AlMg30MnO32 (P4/mmm), neutral O-site vacancy, O-rich regime
functional: ML-DFT-r2SCAN
formation energy: 6.1 eV